| Crystal | Symmetry | Functional | Result |
|---|---|---|---|
| CaGe2Rh2 | I4/mmm | ML-r2SCAN | transverse sound speed 2.99 km/s |
| Y2Zr2Ir3Pt5Au4 | P3m1 | ML-r2SCAN | interband ε2 (5 eV) 9.7 |
| Ba2CuPaPo5 | Cmc21 | ML-r2SCAN+rVV10 shifted to the HSE06 gap | efficiency of an ideal solar cell 0.5 μm thick by direct absorption 17.1 % |
| F12MgNb2 | C2 | ML-r2SCAN+rVV10 and r2SCAN | mean longitudinal polar phonon 57.8 meV |
| Al8Ba3Mg3 | Immm | ML-r2SCAN | interband ε2 (1.5 eV) 30.9 |
| NiP2Se6 | C2/c | ML-r2SCAN+U | minimum lattice thermal conductivity 0.444 W/(m K) |
| Cu3Sn5Sr6 | Cm | ML-r2SCAN | resistivity times mean free path 41.6 ×10⁻¹⁶ Ω m² |
| (10-10) Fe3O14Si2Sr3Ta surface | P321 | ML-r2SCAN | filled surface states above valence top 0.88 eV |
| CSnTa6 | R-3 | ML-r2SCAN | interband ε2 (1.25 eV) 30.9 |
| AgCa6In | I4/mmm | ML-r2SCAN | highest plasma frequency 3.80 eV |
| ordered Ba0.5Ca0.5LaYSi | P63/mmc | ML-r2SCAN | resistivity times mean free path along best axis 30.4 ×10⁻¹⁶ Ω m² |
| weberite-type F7FeMgNa2 | - | ML-r2SCAN+U and HSE06 | strongest infrared line 511 cm-1 |